Estimates, from a fitted model

For Rb2Ni2(SO4)3, the room-temperature ML-estimated refraction index is 1.62.